Estimates, from a fitted model

Columns: ML-estimated Debye temperature Θ_D [kelvins]; ML-estimated thermal conductivity [W/(m K)]; ML-estimated shear modulus G [GPa]; ML-estimated bulk modulus K [GPa]
I-42d RbAlTe2 | 142 1.3 8.7 18
AlMnEr | 303 3.8 48.1 77
P4/mmm Lu2PtSn8 | 205 14 31.2 71
Ge1 Ni2 | 339 22 49.1 180
Ta0.99Hf0.01 | 253 56 68 190
Ge2 Pb1 | 212 5.1 26.1 56
B1 Lu1 Pd2 | 258 21 48.9 150
Pm-3n V3Pb0.96In0.04 | 299 5.9 51 140
Ca1 Ir3 Sn2 | 267 13 67 160
Mn2Pt3 | 306 40 96 200
Sr3DyZr3Cr3O15 | 552 2.4 98 170
P2 Tm1 | 353 4.3 58 90
Al1 Ge2 Mn1 | 393 11 57 100
Cr8Te | 431 7.0 79 140
MgNi3O | 388 16 66 150
Cr1 Ni1 | 523 49 109 190
Ta0.04Ti0.96Co2Ge | 428 18 85 190
Cs1 Mg2 | 148 9 6.6 11
Co3 P2 | 475 7.8 89 190
Li0.3Na0.7PrMo2O8 | 339 2.3 30.5 77
B2 Ge1 V5 (I4/mcm, #140) | 673 28 156 220
EuCrP3 | 346 3.5 49.3 77
AuSn2P3 | 263 2.3 33.3 75
Bi1 Co1 O6 S1 Ti1 | 358 1.4 40.0 78
Ga1 Li3 P2 | 503 6.1 42.3 49
Ca4 Ir3 O12 Ta1 (R-3m, #166) | 385 2.5 60 160
La2 P3 Sn5 | 252 13 31.7 66
Pb2 Sr1 (P63/mmc, #194) | 146 9 16.4 34
B6 H8 N2 Ta1 (I41/amd, #141) | 392 4.6 18.9 30
Ba1 Ge8 Mg3 Nd6 Ni3 | 288 6.0 43.4 73
O2 Pb1 Sb1 | 214 14 25.1 53
Cl4 Nb1 Ru1 | 194 2.2 13.0 23